Properties predicted by machine learning for known or invented materials (not calculations)

Within ML-r2SCAN, Ca2HfPbN4 (space group #10) is found to have a F_vib(1000 K) of -256 meV per atom.

RbCeTiO4 (space group #29) was studied in ML-r2SCAN, where its tensile modulus equals 101 GPa.

Within ML-r2SCAN, CuMo2C3 (space group Cmcm) is found to have a net spin moment of 0.000 Bohr magnetons per atom.

MgPtSn2 (space group #2) was studied in ML-r2SCAN, where its ρ_calc equals 8.62 g/cm³.

Within ML-r2SCAN, TiIn8Ga4Cu (space group #63) is found to have a lowest principal unscreened plasma frequency of 3.88 eV.

TaCuPAuSe10 (space group #11) (at 300 K) was studied in ML-r2SCAN+rVV10, where its ρc_v equals 1.58 MJ/(m³ K).

Within ML-r2SCAN+rVV10 with HSE06 band edges, the YN(100) [Fm-3m]/AgAlS2(101) [I-42d] heterojunction is found to have a CBM of YN relative to AgAlS2 of -1.27 eV.

the PbF2(111) [Fm-3m]/YOF(0001) [R-3m] heterojunction was studied in ML-r2SCAN+rVV10 with HSE06 band edges, where its CBM of PbF2 relative to YOF equals -1.53 eV.

Within ML-r2SCAN, Mg4C3O10 (space group #139) is found to have an average sound velocity of 5.27 km/s.

CsBa7Zr7InSb11 (space group P4/mbm) was studied in ML-r2SCAN, where its net spin moment equals 0.001 Bohr magnetons per atom.

Be4In7Sb (space group #2) was studied in ML-r2SCAN, where its real part of the dielectric function at 633 nm equals -29.0.

KNH2SO3 (space group #14) was studied in ML-r2SCAN, where its real part of the refractive index equals 1.510.